Na3YbTa4O12 (space group Cmmm) by ML-r²SCAN => phonon-limited resistivity at 300 K 34.0 μΩ cm
Cr$_{2}$WO$_{6}$ (space group P4$_{2}$/mnm, no. 136), temp. 300 K by ML-r²SCAN+U => isotopically pure lattice thermal conductivity 26.1 W/(m K)
amorphous Ge25As17Se58 by ML-r²SCAN+rVV10 (remark: a learned potential made the glass) => formation energy -0.13 eV/atom
RbAg$_{3}$Se$_{2}$ (space group C2/m, no. 12) by ML-r²SCAN => hole mass 0.68 m_e
Gd$_{2}$MgGeO$_{6}$ (space group Immm, no. 71) by ML-r²SCAN => mean electron mass 0.97 m_e
TaOS (space group P3m1, no. 156) by ML-r²SCAN+rVV10 => shear modulus 40.3 GPa
1L GaS contacted by Nb (110) by ML-r²SCAN+rVV10 with HSE06 band edges (remark: this method failed a lab check) => electron barrier 1.51 eV
LaRh3B2 (space group P6/mmm), Rh and La on each other's sites, charge: 0 by ML-r²SCAN => energy to exchange two nearby atoms 4.15 eV